Surrogate-model predictions

- Pm-3m LiTl(110) on Pmmn Cu3Al(100): surrogate r2SCAN+rVV10 ideal work of separation (W_sep) 1.76 J/m^2
- R3c BiAlO3(11-20) covered by Pnma NdGaO3(100): surrogate r2SCAN+rVV10 ideal work of separation (W_sep) 3.15 J/m^2
- Pnma CoB(001) on Pnnm CaCl2(010): surrogate r2SCAN+rVV10 (remark: this method failed a lab check: work of separation) ideal work of separation (W_sep) 0.64 J/m^2
- P63/mmc Ti3SiC2(0001) on F-43m BP(111)A: surrogate r2SCAN+rVV10 (remark: this method failed a lab check: work of separation) ideal work of separation (W_sep) 4.78 J/m^2
- Pnma Ni2Si(001) on P-6m2 MoC(10-10): surrogate r2SCAN+rVV10 ideal work of separation (W_sep) 4.21 J/m^2
- Fm-3m Yb(111) covered by Pm-3m ScRh3(111): surrogate r2SCAN+rVV10 ideal work of separation (W_sep) 3.02 J/m^2
- Zr(0001) on a BaF2(111) substrate: surrogate r2SCAN+rVV10 (remark: this method failed a lab check: a work of adhesion's change between two substrates) separation work 0.86 J/m^2
- P4/mbm Hf3Ge2(111) on Pnma Co2Si(001): surrogate r2SCAN+rVV10 ideal work of separation (W_sep) 4.09 J/m^2
- CoAl(110) on a NaF(110) substrate: surrogate r2SCAN+rVV10 (remark: this method failed a lab check: a work of adhesion's change between two substrates) separation work 0.6 J/m^2
- Fm-3m Pd(111) covered by P6/mmm ZrB2(11-20): surrogate r2SCAN+rVV10 ideal work of separation (W_sep) 4.74 J/m^2
- F-43m BeS(111)B covered by C2/c Lu2SiO5(10-1): surrogate r2SCAN+rVV10 ideal work of separation (W_sep) 1.37 J/m^2
- P42/mnm MgF2(110) on Pa-3 ZnSe2(100): surrogate r2SCAN+rVV10 ideal work of separation (W_sep) 0.44 J/m^2